Output of a DFT surrogate for known or invented materials (not simulated directly)

[ML-r2SCAN] Ga2(SeO3)3 (P63/m): shear modulus = 24.5 GPa
[ML-r2SCAN] CaGd₃Tb₄N₈ (Cmmm, No. 65): shear modulus = 105 GPa
[ML-r2SCAN] SrCuSn (C2/m, No. 12): shear modulus = 25.5 GPa
[ML-r2SCAN+rVV10] LaSb₃O₆(PO₄)₂ (R3̄m, No. 166): shear modulus = 63 GPa